Task: estimate the ML-DFT-r2SCAN result for MnPd(1 0 0) (Pmma, orthorhombic).
Answer: work function 4.48 eV

Q: What does ML-DFT-r2SCAN give for Ti₄NbN₅(101̄4) (R3̄m, rhombohedral)?
A: The work function is 2.89 eV.

Task: estimate the ML-DFT-r2SCAN result for Sm₂KSn(2 2 1) (Fm3̄m, cubic).
Answer: work function 2.62 eV

Q: What does ML-DFT-r2SCAN give for Al₃InSi₃Ge₉N₂(1 1 6) (I4̄m2, tetragonal)?
A: The work function is 4.66 eV.

Q: What does ML-DFT-r2SCAN give for Eu₂CBi(0 1 0) (Cc, monoclinic)?
A: The work function is 2.85 eV.

Task: estimate the ML-DFT-r2SCAN result for Zn₃InN₃(112̄0) (R3m, rhombohedral).
Answer: work function 4.78 eV

Task: estimate the ML-DFT-r2SCAN result for the (131) surface of Y3SiTe2 (C2/m).
Answer: work function 3.24 eV

Q: What does ML-DFT-PBEsol give for the (11-2) surface of Sc6SiTe5 (C2/m)?
A: The work function is 3.46 eV.

Q: What does ML-DFT-r2SCAN give for ScPd₂In₂(1 0 0) (Pmmn, orthorhombic)?
A: The work function is 4.19 eV.

Task: estimate the ML-DFT-r2SCAN result for Y₃Ni₆Ge₂(2 1 1) (Im3̄m, cubic).
Answer: work function 3.39 eV

Task: estimate the ML-DFT-r2SCAN result for Ti₂GeZn(2 0 1) (P4/mmm, tetragonal).
Answer: work function 4.14 eV

Q: What does ML-DFT-r2SCAN give for Ta₂Nb₅Ga₅(1 3 1) (C2/m, monoclinic)?
A: The work function is 4.52 eV.

Task: estimate the ML-DFT (LDA) result for ReFeNi₂(1 1 1) (Cmcm, orthorhombic).
Answer: work function 5.14 eV

Q: What does ML-DFT-r2SCAN give for HfPdRh₂(1 1 3) (P4/mmm, tetragonal)?
A: The work function is 4.43 eV.

Q: What does ML-DFT-r2SCAN give for SrIrPdInPb(1 0 1) (P4/nmm, tetragonal)?
A: The work function is 3.03 eV.

Q: What does ML-DFT-r2SCAN give for Ta₂NbPd(2 1 1) (Fm3̄m, cubic)?
A: The work function is 4.01 eV.